Rough figures, taken from calculations and perturbed at random

Formula  Space group  System  Method  Remark  Result
m-ZrO2  -  defect pair of an Al atom occupying a Zr lattice site and a Ca atom occupying a Zr lattice site (AlZr–CaZr)  approximate HSE06  the host may rearrange around Al_Zr–Ca_Zr(+1); a lower state of Al_Zr–Ca_Zr(+1) may be missing; the host may rearrange around Al_Zr(+1); the host may rearrange around Ca_Zr(0)  binding energy (positive if they attract) (Al_Zr(+1) + Ca_Zr(0) → Al_Zr–Ca_Zr(+1)) 1.1 eV
monoclinic HfO2  P21/c, No. 14  defect pair of a Zr atom occupying a Hf lattice site and the F interstitial (Zr_Hf–F_i)  approximate HSE06  Zr_Hf–F_i can rearrange into a lower defect; F_i can rearrange into a lower defect  binding energy (positive if they attract) (Fermi level at the conduction band's bottom) 0.18 eV
β-Ga2O3  C2/m  C on O's site next to F on O's site  approximate HSE06  -  binding energy (positive if they attract) (C_O(-2) + F_O(+1) → C_O–F_O(-1)) 1.79 eV
cubic Y2O3  -  defect pair of a F atom occupying an O lattice site and a F atom occupying an O lattice site (FO–FO)  approximate HSE06  -  binding energy (positive if they attract) (between neutral defects) 0.25 eV